ML estimates for known or invented materials (not calculations):

| Formula | Symmetry | System | Method | Remark | Result |
|---|---|---|---|---|---|
| Mo$_{3}$N$_{2}$(01$\bar{1}$2) surface | R$\bar{3}$m | - | ML-r2SCAN+rVV10 | - | workfunction 4.42 eV |
| Ca2IrNbO6 | P2_1/c | - | ML-r2SCAN+D4 | - | B$_{0}$ 196 GPa |
| amorphous SiO$_{2}$–HfO$_{2}$ dielectric stack incorporating a layer of Ce–Pr–O with cation fractions of 50% Ce and 50% Pr | - | - | ML-r2SCAN | a learned potential made the glass; this method failed a lab check; the HfO2 is largely crystalline | ΔV$_{th}$ -0.527 V |
| O$_{8}$S(1 0 0) surface | C2 | - | ML-r2SCAN+rVV10 | - | ionization potential 8.11 eV |
| film of BiNbO$_{4}$(010) (Pnna) on CaMnO$_{3}$(010) (Pnma) | - | - | ML-r2SCAN+rVV10 with HSE06 band edges | - | valence band offset (BiNbO$_{4}$ relative to CaMnO$_{3}$) -0.23 eV |
| Gd$_{2}$Zr$_{2}$ScN$_{2}$ | P31m | - | ML-r2SCAN | - | resistivity ρ at 300 K 68 μΩ cm |
| Th2ZrSi3 | R-3m | (01-15) surface | ML-r2SCAN | - | workfunction 3.63 eV |
| interface between Ca(111) and AlF$_{3}$(11$\bar{2}$0) | - | - | ML-r2SCAN+rVV10 with HSE06 band edges | - | barrier height Φ$_{Bn}$ 2.26 eV |
| Ba4BiInO8 | Cmmm | neutral O vacancy, O-rich | ML-r2SCAN | - | defect formation energy 2.18 eV |
| Y(SeO3)F | P-1 | - | ML-r2SCAN | - | modulus of rigidity 25.8 GPa |
| Sr2As2O7 | C2/m | - | ML-r2SCAN | - | static relative permittivity 7.7 |
| F-43m AlAs(110) on I-42d CaGeN2(100) | - | - | ML-r2SCAN+rVV10 | this method failed a lab check | separation work 1.87 J/m² |